Machine-learning estimates, not calculations

With ML-estimated r²SCAN+rVV10, we obtain for cubic HoNiSb(110) with a cubic Cu₃TaS₄(110) overlayer an interface separation energy of 1.26 J/m2.
With ML-estimated r²SCAN+rVV10, we obtain for tetragonal RuO₂(110) with a cubic YIr₂(111) overlayer an interface separation energy of 3.76 J/m2.
With ML-estimated r²SCAN+rVV10, we obtain for cubic LiZnN(100) with a rhombohedral Mo₃Te₄(011̄2) overlayer (remark: this method failed a lab check: work of separation) an interface separation energy of 0.66 J/m2.
Calculations on the VB(111)/Cd(0001) interface with ML-estimated r²SCAN+rVV10 (remark: this method has passed no lab check, and failed one on pairs that react) yield a work of interfacial separation per unit area of 1.92 J/m2.
Calculations on Pm-3m TiRu(100) on Fm-3m Pd(111) with ML-estimated r²SCAN+rVV10 yield an interface separation energy of 5.4 J/m2.
Calculations on P63/mmc Ti2AlN(0001) on Pnma NiGe(011) with ML-estimated r²SCAN+rVV10 yield an interface separation energy of 3.8 J/m2.
Calculations on cubic TiTc(100) with an orthorhombic CuTe(001) overlayer with ML-estimated r²SCAN+rVV10 yield an interface separation energy of 2.11 J/m2.
Calculations on rhombohedral RbLaS₂(0001) with a cubic VIr₃(110) overlayer with ML-estimated r²SCAN+rVV10 (remark: this method failed a lab check: work of separation) yield an interface separation energy of 0.42 J/m2.